Within ML-r²SCAN, a Va$_\text{Te}^{0}$ center in TeB$_2$ (No. 191) (tellurium chemical potential at its upper limit) is found to have a defect formation energy of 1.9 eV. Within ML-r2SCAN+rVV10, a Va$_\text{Hf}^{0}$ center in Pr$_3$HfBi$_5$ (No. 193) (hafnium chemical potential at its upper limit) is found to have a defect formation energy of 1.9 eV. Within ML-r²SCAN, a neutral Se vacancy in LiBSe2 (I-42d) (Se-rich) is found to have a defect formation energy of 3.4 eV. A neutral Mo vacancy in Sc2MoGa (Fm-3m) (Mo-rich) was studied in ML-r²SCAN, where its defect formation energy equals 0.4 eV. A Va$_\text{Ca}^{0}$ center in CaPtAl$_2$ (No. 63) (calcium chemical potential at its upper limit) was studied in ML-r²SCAN, where its defect formation energy equals 2.8 eV. Within ML-r2SCAN+rVV10, a Va$_\text{Se}^{0}$ center in BaGaAlSe$_4$ (No. 125) (selenium chemical potential at its upper limit) is found to have a defect formation energy of 3.1 eV. Within ML-HSE, a Va$_\text{Se}^{0}$ center in Ag$_2$HgSe$_2$ (No. 12) (selenium chemical potential at its upper limit) is found to have a defect formation energy of 1.3 eV. Within ML-r²SCAN, a Va$_\text{In}^{0}$ center in LaAg$_2$In (No. 225) (indium chemical potential at its upper limit) is found to have a defect formation energy of 2.2 eV. Within ML-r²SCAN, a Va$_\text{Ca}^{0}$ center in Mn$_3$TeCa (No. 221) (calcium chemical potential at its upper limit) is found to have a defect formation energy of 1.5 eV. A neutral O vacancy in Ni2MgTi3(PO4)6 (R3) (O-rich) was studied in ML-r2SCAN+U, where its defect formation energy equals 4.6 eV. A Va$_\text{N}^{0}$ center in SrZr$_8$N$_4$ (No. 87) (nitrogen chemical potential at its upper limit) was studied in ML-r²SCAN, where its defect formation energy equals 4.2 eV. Within ML-r2SCAN+rVV10, a Va$_\text{In}^{0}$ center in Ga$_2$In$_4$S$_9$ (No. 11) (indium chemical potential at its upper limit) is found to have a defect formation energy of 4.3 eV. Within ML-r²SCAN, a Va$_\text{Zn}^{0}$ center in Os$_2$Zn$_{11}$ (No. 217) (zinc chemical potential at its upper limit) is found to have a defect formation energy of 1.1 eV. Within ML-r2SCAN+rVV10, a neutral S vacancy in TlAu3S2 (P-3m1) (S-rich) is found to have a defect formation energy of 1.5 eV. Within ML-r²SCAN, a Va$_\text{N}^{0}$ center in Y$_4$ZrN$_5$ (No. 166) (nitrogen chemical potential at its upper limit) is found to have a defect formation energy of 4.1 eV. Within ML-r²SCAN, a neutral Ca vacancy in CaRhMo (C2/m) (Ca-rich) is found to have a defect formation energy of 2.6 eV.